Predictions of a model fitted to DFT (not simulated directly):

ML-HSE run on MgV₃O₈ (C2/m, monoclinic) finished: estimated band gap E_g = 2.5 eV
ML-r2SCAN+rVV10 with HSE06 band edges run on ThOS(001)/trigonal SiO₂(10-11) heterojunction, coincidence cell 2 finished: valence band lineup (ThOS measured from SiO₂) = 2.5 eV
ML-r²SCAN run on ZnAu₈(110) surface (I4/mmm, tetragonal) finished: electron work function = 5.0 eV
ML-r2SCAN with HSE06 band edges run on O-terminated diamond(001) with an ErSi overlayer (remark: this method failed a lab check; 4f levels left out) finished: Schottky barrier Φ_n = 3.5 eV
ML-HSE run on RbNiSbS₃ (P2₁2₁2₁, orthorhombic), Sr_Rb center (remark: further charges may be stable) finished: transition level ε(0/+) measured from the VBM = 1.6 eV
ML-r²SCAN run on Sr3SnO5 (Imma) finished: estimated band gap E_g = 2.9 eV
ML-r2SCAN+rVV10 run on Mg₃HgSe₄ (Pmn2₁, orthorhombic) finished: estimated band gap E_g = 2.1 eV
ML-HSE06 + spin-orbit coupling run on CdS₀.₃₇₅Se₀.₅₆₂₅Te₀.₀₆₂₅/Hg₀.₄₃₇₅Cd₀.₁₂₅Mg₀.₄₃₇₅Se interface on a (001) ZnTe substrate (remark: this method failed a lab check) finished: valence band lineup (CdS₀.₃₇₅Se₀.₅₆₂₅Te₀.₀₆₂₅ measured from Hg₀.₄₃₇₅Cd₀.₁₂₅Mg₀.₄₃₇₅Se) = 0.0 eV
ML-r2SCAN with HSE06's shift run on amorphous Ge21Al27Ga18Te34 (remark: a learned potential made the glass; this method failed a lab check) finished: estimated Tauc band gap = 1.0 eV
ML-r²SCAN run on ZrPt₄Ga₆ (P-6m2, hexagonal) finished: G-modulus = 36 GPa
ML-r²SCAN run on Hf₂NbB₂ (P4/mbm, tetragonal) finished: ħω_p = 4.4 eV
ML-r2SCAN+rVV10 with HSE06 band edges run on monolayer BiOBr on Pd(100) (remark: this method failed a lab check) finished: Schottky barrier Φ_n = -0.2 eV